| Crystal | Method | Remark | Hole barrier from the first layer into the second [eV] |
|---|---|---|---|
| β-In0.5Al0.5GaO3/β-AlGaO3 interface grown on β-In0.25Ga1.75O3(−201) | an ML model of a dielectric-dependent hybrid with spin–orbit coupling | this method failed a lab check | 0.45 |
| PbTi0.25Ge0.75O3/PbTiO3 on LSAT(001) | an ML model of a dielectric-dependent hybrid with spin–orbit coupling | this method failed a lab check | -0.33 |
| K0.5Ag0.5Nb0.75Sb0.25O3/LaIn0.25Sc0.75O3 interface grown on PbTiO3(001) | an ML model of a dielectric-dependent hybrid with spin–orbit coupling | this method failed a lab check | 0.09 |
| BaTiO3/CaTiO3 on NaTaO3(001) | an ML model of a dielectric-dependent hybrid with spin–orbit coupling | this method failed a lab check | 0.33 |
| LaSc0.25Ga0.75O3/KTaO3 interface grown on KNbO3(001) | an ML model of a dielectric-dependent hybrid with spin–orbit coupling | this method failed a lab check | 0.09 |
| Ba0.5Ca0.5TiO3/LaScO3 on SrTiO3(001) | an ML model of a dielectric-dependent hybrid with spin–orbit coupling | this method failed a lab check | 0.11 |
| β-Al0.5In0.5GaO3/β-Al0.75Ga1.25O3 on β-Al0.25Ga1.75O3(010) | an ML model of a dielectric-dependent hybrid with spin–orbit coupling | this method failed a lab check | 0.22 |
| SrSnO3/K0.5Ag0.5Nb0.75Sb0.25O3 interface grown on K0.5Ag0.5TaO3(001) | an ML model of a dielectric-dependent hybrid with spin–orbit coupling | this method failed a lab check | -0.76 |